Machine-learning estimates, not calculations

We ran estimated r²SCAN+rVV10 on LiNbO$_{2}$ (0001) (P6$_{3}$/mmc) with a CoSn$_{2}$ (101) (I4/mcm) overlayer (remark: this method failed a lab check: work of separation) and found that its ideal work of separation (W$_{sep}$) is 0.93 J/m2.
We ran estimated r²SCAN+rVV10 on F-43m CdS(100) on P4/nmm LaOF(001) and found that its ideal work of separation (W$_{sep}$) is 0.96 J/m2.
When P-62m Pd2Ge(11-21) on C2/m Pt3Si(110) is calculated with estimated r²SCAN+rVV10, the ideal work of separation (W$_{sep}$) is 2.87 J/m2.
We ran estimated r²SCAN+rVV10 on ScSe (100) (Fm$\bar{3}$m) with a Cu$_{3}$Sn (001) (Pmmn) overlayer and found that its ideal work of separation (W$_{sep}$) is 1.14 J/m2.
We ran estimated r²SCAN+rVV10 on F-43m AlP(100) on I-4 ZnAl2Se4(100) and found that its ideal work of separation (W$_{sep}$) is 1.72 J/m2.
When Ra (110) (Im$\bar{3}$m) with a TaN (10$\bar{1}$1) (P$\bar{6}$2m) overlayer is calculated with estimated r²SCAN+rVV10, the ideal work of separation (W$_{sep}$) is 1.39 J/m2.
We ran estimated r²SCAN+rVV10 on R-3m HgIn(10-14) on P6/mmm LaGa2(10-12) and found that its ideal work of separation (W$_{sep}$) is 1.89 J/m2.
When HfO$_{2}$ (10$\bar{1}$) (P2$_{1}$/c) with a Pd$_{7}$Se$_{4}$ (010) (P2$_{1}$2$_{1}$2) overlayer is calculated with estimated r²SCAN+rVV10 (remark: this method failed a lab check: work of separation), the ideal work of separation (W$_{sep}$) is 1.18 J/m2.
When Fm-3m Ca(111) on Pm-3m TiRu(111) is calculated with estimated r²SCAN+rVV10, the ideal work of separation (W$_{sep}$) is 2.72 J/m2.
When ZnS (110) (F$\bar{4}$3m) with a PbSb$_{2}$O$_{6}$ (11$\bar{2}$0) (P$\bar{3}$1m) overlayer is calculated with estimated r²SCAN+rVV10, the ideal work of separation (W$_{sep}$) is 1.13 J/m2.
When MgPdF$_{6}$ (01$\bar{1}$2) (R$\bar{3}$) with a MoS$_{2}$ (0001) (P6$_{3}$/mmc) overlayer is calculated with estimated r²SCAN+rVV10, the ideal work of separation (W$_{sep}$) is 0.28 J/m2.
We ran estimated r²SCAN+rVV10 on the IrSi (011) (MnP type)/Sr (111) interface (remark: this method has passed no lab check, and failed one on pairs that react) and found that its separation work is 2.42 J/m2.
When Zr (0001) (P6$_{3}$/mmc) with a TiAl$_{3}$ (001) (I4/mmm) overlayer is calculated with estimated r²SCAN+rVV10, the ideal work of separation (W$_{sep}$) is 3.96 J/m2.
We ran estimated r²SCAN+rVV10 on Nb$_{3}$Al$_{2}$C (110) (P4$_{1}$32) with a DyH$_{2}$ (110) (Fm$\bar{3}$m) overlayer and found that its ideal work of separation (W$_{sep}$) is 2.38 J/m2.
When Zr$_{3}$Ge (100) (P4$_{2}$/n) with a Ta$_{2}$C (01$\bar{1}$1) (P$\bar{3}$m1) overlayer is calculated with estimated r²SCAN+rVV10, the ideal work of separation (W$_{sep}$) is 3.53 J/m2.
We ran estimated r²SCAN+rVV10 on Fd-3m MgCu2(100) on P21/m Nb2Se3(10-1) and found that its ideal work of separation (W$_{sep}$) is 1.28 J/m2.
We ran estimated r²SCAN+rVV10 on Cr$_{3}$C (001) (Pnma) with a Mg (10$\bar{1}$0) (P6$_{3}$/mmc) overlayer and found that its ideal work of separation (W$_{sep}$) is 3.14 J/m2.
We ran estimated r²SCAN+rVV10 on SnF$_{4}$ (001) (I4/mmm) with an Ac (100) (Fm$\bar{3}$m) overlayer (remark: this method failed a lab check: work of separation) and found that its ideal work of separation (W$_{sep}$) is 6.54 J/m2.
When Pt(111) on TiSi(210) (FeB structure) is calculated with estimated r²SCAN+rVV10 (remark: this method has passed no lab check, and failed one on pairs that react), the separation work is 4.33 J/m2.
When Al (110) (Fm$\bar{3}$m) with an Au (111) (Fm$\bar{3}$m) overlayer is calculated with estimated r²SCAN+rVV10, the ideal work of separation (W$_{sep}$) is 2.49 J/m2.
When Hf$_{5}$Si$_{3}$ (10$\bar{1}$1) (P6$_{3}$/mcm) with a FeCo (110) (Pm$\bar{3}$m) overlayer is calculated with estimated r²SCAN+rVV10, the ideal work of separation (W$_{sep}$) is 3.84 J/m2.
When R-3m NaLuS2(0001) on P-3m1 SnSe2(0001) is calculated with estimated r²SCAN+rVV10, the ideal work of separation (W$_{sep}$) is 0.39 J/m2.
We ran estimated r²SCAN+rVV10 on SrSe (100) (Fm$\bar{3}$m) with a TaB$_{2}$ (10$\bar{1}$1) (P6/mmm) overlayer (remark: this method failed a lab check: work of separation) and found that its ideal work of separation (W$_{sep}$) is 1.1 J/m2.
When Li$_{2}$O (111) (Fm$\bar{3}$m) with an Al$_{5}$C$_{3}$N (0001) (P6$_{3}$/mmc) overlayer is calculated with estimated r²SCAN+rVV10, the ideal work of separation (W$_{sep}$) is 1.67 J/m2.